Crystal  Symmetry  System  Method  Remark  Result
IrGaB  P63mc  (10-10) surface  ML-DFT-r2SCAN  -  vacuum work function 4.61 eV
Ga2GeTe  I-42d  Zr on Ga's site, in the growth that favours it most  ML-r2SCAN+rVV10 with HSE06 band edges  further charges may be stable  formation energy for E<sub>F</sub> in the middle of the band gap 2.88 eV
monoclinic TiTeV  #11  -  ML-r2SCAN+rVV10  -  predicted bandgap 0.00 eV
Ru(0001)/B-type pentoxide-type Ta<sub>2</sub>O<sub>5</sub>(111) stack  -  -  ML-r2SCAN+rVV10  this method failed a lab check  ideal work of separation (W<sub>sep</sub>) 1.50 J m⁻²
a-Si<sub>0.59</sub>Ca<sub>0.26</sub>B<sub>0.15</sub>O<sub>0.67</sub>N<sub>0.67</sub>  -  -  ML-r2SCAN+rVV10  a learned potential made the glass  density 2.72 g/cm3
RhPt3Pb8  P2/m  -  ML-DFT-r2SCAN  -  bulk resistivity at room temperature 23.6 μΩ-cm
junction between In<sub>0.125</sub>Al<sub>0.875</sub>As<sub>0.25</sub>P<sub>0.75</sub> and AlGaP (Al content 87.5%), coherently strained to (001)-oriented Al<sub>0.5625</sub>Ga<sub>0.4375</sub>P  -  -  ML-HSE06+SOC  this method failed a lab check  CBM of the second layer relative to the first layer 0.02 eV
Os on ZnO(10-10)  -  -  ML-r2SCAN with HSE06 band edges  this method failed a lab check  n-type Schottky barrier 0.26 eV
Re(0001)/monolayer PtTe<sub>2</sub> junction  -  -  ML-r2SCAN+rVV10 with HSE06 band edges  this method failed a lab check  n-type Schottky barrier 0.92 eV
tetragonal LaCuOS(102)/cubic InP(110) heterostructure, fit 2  -  -  ML-r2SCAN+rVV10 with HSE06 band edges  -  VBM of the film relative to the substrate 0.11 eV
cubic Bi<sub>12</sub>SnO<sub>20</sub>  #197  Tl<sub>Bi</sub> defect  an ML model of the study of a defect (r2SCAN, against HSE06's band edges)  further charges may be stable  defect formation energy for a midgap Fermi level, minimized over the allowed atomic chemical potentials 0.89 eV
tetragonal HfVN  #129  -  ML-DFT-r2SCAN  -  bulk resistivity at room temperature 18.1 μΩ-cm